Properties predicted by machine learning for real and hypothetical materials (not simulated directly):

ML-r2SCAN run on AlSbO4 in C2/m finished: εs = 9
ML-r2SCAN, with HSE06's ε∞ run on lanthanum hafnium oxide in Cmmm finished: εs = 28
ML-HSE06 run on Ag₂ZnSiSe₄ in Pc finished: εs = 9
ML-r2SCAN and r2SCAN+rVV10 run on SrBi₂Se₄ in R3̄m finished: εs = 34
ML-r2SCAN and r2SCAN+rVV10 run on Ba₃In₂Te₆ in C2/c finished: εs = 14
ML-r2SCAN run on SrGeOS₂ in P2₁2₁2₁ finished: εs = 9
ML-HSEsol run on MgSbPS in R3m finished: εs = 16
ML-HSE06 run on Ga₂Si₂O₇ in C2/c finished: εs = 7